## Bi(0001)–LiGaO2(010) (β-NaFeO2 type) interface
ML-r²SCAN+rVV10 with HSE06 band edges results
electron barrier: 1.7 eV

## Cu(111)–CaO(001) (rock salt type) interface
ML-r²SCAN+rVV10 results
remark: this method failed a lab check
work of separation: 0.9 J/m²

## Au(001)–HfSi2(101) (C49 type) interface
ML-r²SCAN+rVV10 results
remark: this method failed a lab check
work of separation: 2.7 J/m²

## YMnGa2 (Cmcm, orthorhombic)
ML-DFT-r2SCAN results
formation energy: -0.6 eV per atom

## LiGeFeO4 (I-4, tetragonal), substitutional Be impurity at the Fe site
ML-r²SCAN with HSE06 band edges results
remark: further charges may be stable
transition level above valence band (0/-1): 1.9 eV

## InAlAs (25% In)–HgZnS (31.25% Hg) heterointerface, pseudomorphic on In0.5Al0.5As0.3125P0.6875(110)
ML-HSE06 + spin-orbit coupling results
remark: this method failed a lab check
hole barrier from the first layer into the second: 0.7 eV

## Y5InSi2 (I4/mcm, tetragonal)
ML-DFT-r2SCAN results
phonon-limited resistivity at 300 K: 117 μΩ cm

## Ti3TaZn (C2/m, monoclinic)
ML-DFT-r2SCAN results
plasma frequency: 2.4 eV

## LaYTi (P4/nmm, tetragonal), (101) surface
ML-DFT-r2SCAN results
surface energy: 1.0 J/m²

## Li3GdSb2 (P-3m1), (0001) surface
ML-DFT-r2SCAN results
ionization energy: 3.2 eV

## Dy3Ag3Ru16Pt2 (Ibam)
ML-DFT-r2SCAN results
phonon-limited resistivity at 300 K: 69 μΩ cm

## Ta5FeRu4 (P4/mmm, tetragonal), (110) surface
ML-RPBE results
adsorption energy of H by RPBE: -0.8 eV

## TiRu7O16 (Immm, orthorhombic)
ML-DFT-r2SCAN results
mean linear thermal expansion at 300 K: 5 ppm/K

## SrAg2BiP (P4/nmm, tetragonal)
ML-r²SCAN+rVV10 results
estimated band gap: 0.0 eV

## InGaSb (18.75% In)–InGaAs (62.5% In) heterointerface, pseudomorphic on InAs(001)
ML-HSE06 + spin-orbit coupling results
remark: this method failed a lab check
hole barrier from the first layer into the second: 0.6 eV

## FrCsAt4 (C2/m, monoclinic), temperature: 300
ML-DFT-r2SCAN results
mean lattice thermal conductivity with one isotope of each element at 300 K by the Boltzmann equation in r2SCAN: 0.24 W/(m K)